Estimates, from a fitted model

ML-estimated Debye temperature Θ_D [K]:
Hf3Cd: 250
PPtIn5: 201
LaRhAl4Ga2: 365
SmPd2Pb: 169
LuSiRu: 285
BaPt4Ge11.4P0.6: 226
Ni2Os2O7: 469
Ni1.47Pd0.53Zn11: 350